Te-Ga glass (44 at.% Ga, balance Te) was studied in ML-r2SCAN+rVV10 (remark: a learned potential made the glass), where its density equals 5.36 g/cc.
indium zinc tungsten oxide glass (In0.8Zn0.13W0.07O1.54) was studied in ML-r2SCAN+rVV10 (remark: a learned potential made the glass), where its density equals 6.85 g/cc.
HfSiON glass (23.5 at.% Hf, 15 at.% Si, 30.8 at.% O and 30.8 at.% N) was studied in ML-r2SCAN+rVV10 (remark: a learned potential made the glass), where its Young's modulus (Y) equals 155 GPa.
VSbClO2F [P63/m, #176] was studied in ML-r2SCAN meta-GGA, where its electronic contribution to the dielectric constant from r2SCAN equals 4.33.
The (02-21) face of WCo3 [P3, #143] was studied in ML-r2SCAN meta-GGA, where its γ_surf equals 2.74 J/m^2.
Within ML-r2SCAN+rVV10, GeTaTe2 [P-6m2, #187] is found to have an ω_p of 3.46 eV.
Within ML-r2SCAN+rVV10 with HSE06 band edges, 1L-arsenene supported on Ti(0001) (remark: this method failed a lab check) is found to have an E_c − E_F at the interface of 1.14 eV.
Within ML-r2SCAN+rVV10 with HSE06 band edges, C2/m MgV2O6(10-1) on P4/nmm NaMgAs(101) is found to have a valence band offset ΔE_v (positive if lower in NaMgAs) of -3.52 eV.
The (11-22) face of Na2In3Ge [P3m1, #156] was studied in ML-r2SCAN meta-GGA, where its energy of adsorption of CO (r²SCAN meta-GGA) equals -0.39 eV.
Within ML-r2SCAN+rVV10 with HSE06 band edges, cubic GaN(110) with a GaAs(100) overlayer is found to have a valence band offset ΔE_v (positive if lower in GaN) of 1.57 eV.
Sn on Cu's site in CuBSe2 [Pna21] was studied in ML-HSE06 hybrid DFT (remark: further charges may be stable), where its (0/+) donor level above the valence band equals 1.48 eV.
Within ML-r2SCAN meta-GGA, a neutral O vacancy (VO) in La2W2O7 [P-1, #2] (O-rich) is found to have a formation enthalpy of 5.26 eV.
Within ML-r2SCAN with HSE06 band edges, TaNi2 on a ZnO(000-1) substrate (remark: this method failed a lab check) is found to have an E_c − E_F at the interface of 0.22 eV.
Within ML-HSE06+SOC, the In0.375Ga0.625As0.375Sb0.625–InxAl1−xSb (x = 0.125) heterointerface, coherently strained to (001)-oriented InAs0.5625Sb0.4375 (remark: this method failed a lab check) is found to have a conduction band offset ΔE_c (positive if lower in In0.375Ga0.625As0.375Sb0.625) of 1.10 eV.
The (10-10) face of LaY5Al3 [P-62m, #189] was studied in an ML model of the study of adsorption in HSE06 (starting from r2SCAN's structures), where its HSE06 adsorption energy of CO equals -2.90 eV.
Within ML-r2SCAN meta-GGA, NaMgPO4 [P-3m1, #164] is found to have an average electron effective mass of 0.48 m0.
1L-BiOCl supported on RhTe2 was studied in ML-r2SCAN+rVV10, where its work of adhesion W_adh for rigid separation equals 0.23 J/m^2.
The (0001) face of Mg6PtTi5I36 [P321, #150] was studied in ML-r2SCAN meta-GGA, where its γ_surf equals 0.03 J/m^2.
Within ML-r2SCAN meta-GGA, the (10-15) face of Rb3In4Ge2 [P3m1, #156] is found to have a γ_surf of 0.34 J/m^2.
Ge-Te-Se glass (31 at.% Te and 17 at.% Se, balance Ge) was studied in ML-r2SCAN+rVV10 (remark: a learned potential made the glass), where its ΔE_f equals 0.02 eV/atom.
The (010) face of Ba7Sn3O2 [Cmmm, #65] was studied in ML-r2SCAN meta-GGA, where its workfunction equals 2.62 eV.
Sn2PtO6 [P-31m, #162] (at 300 K) was studied in ML-r2SCAN+U+rVV10, where its isotopically pure lattice thermal conductivity equals 34 W/(m K).
Tm2Al2Co4SiGe [P-6m2, #187] was studied in ML-r2SCAN meta-GGA, where its B_0 equals 124 GPa.
The (310) surface of MnFeAl [P42/mnm] was studied in ML-r2SCAN meta-GGA, where its workfunction equals 4.27 eV.